{"formula": "Li2ZnAt4", "sg": "I-42m", "xc": "ML-r2SCAN and r2SCAN+rVV10", "static ε_r": 6.27}
{"formula": "Y3InO6", "sg": "R-3", "xc": "ML-r²SCAN", "static ε_r": 11.7}
{"formula": "WB3As5", "sg": "P63mc", "xc": "ML-r²SCAN", "static ε_r": 13.7}
{"formula": "SrCrP2O7", "sg": "Cc", "xc": "ML-PBEsol+U", "static ε_r": 8.8}
{"formula": "InGa3(BO3)4", "sg": "R32", "xc": "ML-r²SCAN", "static ε_r": 11.1}
{"formula": "Li2Hg3Ge2Te6", "sg": "R-3m", "xc": "ML-r2SCAN+rVV10", "static ε_r": 79}
{"formula": "ZnSb2O6", "sg": "P-31m", "xc": "ML-r²SCAN", "static ε_r": 12.6}
{"formula": "Li8NpO6", "sg": "R-3", "xc": "ML-r²SCAN", "static ε_r": 11.1}
{"formula": "ZrTiSnO6", "sg": "Pca21", "xc": "ML-r²SCAN", "static ε_r": 29.1}
{"formula": "TiSnO3", "sg": "P4mm", "xc": "ML-r²SCAN", "static ε_r": 65.1}
{"formula": "Cr9BiO14F5", "sg": "Cmc21", "xc": "ML-r2SCAN+U and HSE06", "static ε_r": 16.0}
{"formula": "Sr7Mn9CoSi14O48", "sg": "C2/c", "xc": "ML-r2SCAN+U, with HSE06's ε∞", "static ε_r": 9.6}
{"formula": "LiUF6", "sg": "R-3", "xc": "ML-r2SCAN and HSE06", "static ε_r": 6.8}
{"formula": "CaMg2NAs", "sg": "P3m1", "xc": "ML-r2SCAN and r2SCAN+rVV10", "static ε_r": 14.7}
{"formula": "LaAgMnSe3", "sg": "P21/m", "xc": "ML-r2SCAN and HSE06", "static ε_r": 19.6}
{"formula": "PtS2", "sg": "P-3m1", "xc": "ML-r²SCAN", "static ε_r": 16.8}
{"formula": "La3PO3", "sg": "C2/m", "xc": "ML-r²SCAN", "static ε_r": 29.0}
{"formula": "Ca3AlIn2Sb3Te3", "sg": "P21/m", "xc": "ML-HSEsol", "static ε_r": 15.9}
{"formula": "CsGaO2", "sg": "Fd-3m", "xc": "ML-r2SCANh", "static ε_r": 11.8}
{"formula": "KAgZrTe3", "sg": "P21/m", "xc": "ML-r²SCAN", "static ε_r": 20.3}
{"formula": "K4Mn4VF18", "sg": "P42nm", "xc": "ML-PBEsol+U", "static ε_r": 8.9}
{"formula": "In3HfF7", "sg": "Cm", "xc": "ML-r²SCAN", "static ε_r": 24.5}
{"formula": "Na8Mo2Se5O5", "sg": "P3", "xc": "ML-r2SCAN and r2SCAN+rVV10", "static ε_r": 7.4}
{"formula": "Cu(IO3)2", "sg": "P21", "xc": "ML-r2SCAN and HSE06", "static ε_r": 8.9}
{"formula": "LiNO3·3H2O", "sg": "Cmcm", "xc": "ML-r²SCAN", "static ε_r": 4.76}
{"formula": "K2Rb3Nb3O11", "sg": "C2/m", "xc": "ML-r2SCAN0", "static ε_r": 8.2}
{"formula": "HgCd15Be8O24", "sg": "P1", "xc": "ML-r²SCAN", "static ε_r": 11.8}
{"formula": "La2(SeO3)3", "sg": "P21/c", "xc": "ML-r²SCAN", "static ε_r": 12.0}
{"formula": "RbLaSi(CN2)4", "sg": "C2/c", "xc": "ML-r²SCAN", "static ε_r": 7.9}
{"formula": "BaSrTi2N4", "sg": "P4mm", "xc": "ML-r²SCAN", "static ε_r": 28.5}
{"formula": "V2Ti3Ni2O13", "sg": "P-1", "xc": "ML-r²SCAN", "static ε_r": 29.2}
{"formula": "LiEu2(GeN2)Cl3", "sg": "Fd-3m", "xc": "ML-r2SCAN and HSE06", "static ε_r": 14.0}